Learned estimates of DFT results for possibly hypothetical materials

K2Th2PuTe6 in C2/m by ML-r2SCAN+rVV10 → spin polarization P at the Fermi energy 99 %